Estimated by a model fitted to DFT

At the surrogate r2SCAN+rVV10 level, η′-Cu6Sn5 (001) grown on trigonal Ta2C (01-11) shows a work of separation of 2.66 J/m².
At the surrogate r2SCAN+rVV10 level, cubic BaF2 (111) grown on rhombohedral ZnGeO3 (0001) shows a work of separation of 0.62 J/m².
According to surrogate r2SCAN+rVV10, tetragonal SrNb4O6 (001) grown on tetragonal Zr3Te (100) has a work of separation of 1.93 J/m².
At the surrogate r2SCAN+rVV10 level, bcc Mo (100) grown on tetragonal TaAs (001) shows a work of separation of 4.89 J/m².